Estimates for ideal, clean interfaces

Formula & Theory & Remark & Ideal work of separation (W$_{sep}$) [J m⁻²] \\
\hline
Ta$_{2}$Ni(101) grown on SrSi$_{6}$N$_{8}$(100) & ML-predicted r²SCAN+rVV10 & this method failed a lab check: work of separation & 3.31 \\
Pm-3m HfRu(100) on P63/mmc Ru(10-10) & ML-predicted r²SCAN+rVV10 & - & 5.42 \\
Mo$_{3}$Ga(100) grown on V$_{2}$AlC(0001) & ML-predicted r²SCAN+rVV10 & - & 5.16 \\
Mo$_{2}$N(001) grown on TlI(001) & ML-predicted r²SCAN+rVV10 & this method failed a lab check: work of separation & 0.95 \\
Pm-3m TmMg(110) on Im-3m V(110) & ML-predicted r²SCAN+rVV10 & - & 3.17 \\
RuB$_{2}$(001) grown on CaGa$_{4}$O$_{7}$(100) & ML-predicted r²SCAN+rVV10 & this method failed a lab check: work of separation & 2.57 \\
InF$_{3}$(0001) grown on AgCoO$_{2}$(0001) & ML-predicted r²SCAN+rVV10 & - & 1 \\
CuS(0001) grown on ZrTe$_{3}$(001) & ML-predicted r²SCAN+rVV10 & - & 0.79 \\
Mo$_{2}$B(001) grown on PtS(101) & ML-predicted r²SCAN+rVV10 & this method failed a lab check: work of separation & 3.42 \\
Nb$_{4}$AlC$_{3}$(0001) grown on Ta$_{2}$C(01$\bar{1}$1) & ML-predicted r²SCAN+rVV10 & - & 4.85 \\
PdGa(100) grown on BaTiF$_{6}$(01$\bar{1}$2) & ML-predicted r²SCAN+rVV10 & this method failed a lab check: work of separation & 0.42 \\
V$_{3}$B$_{2}$(100) grown on Mg$_{2}$SiO$_{4}$(101) & ML-predicted r²SCAN+rVV10 & this method failed a lab check: work of separation & 2.83 \\